Predictions of a model fitted to DFT for possibly hypothetical materials.

Within an ML model of a learned potential, amorphous Si0.73Ti0.14Ta0.13OxNy (N/(N+O) = 0.33) is found to have a ρ of 3.46 g/cm^3.
monoclinic Al2Te2S (space group #9) was studied in ML-r²SCAN+rVV10, where its CBM effective mass equals 0.43 mₑ.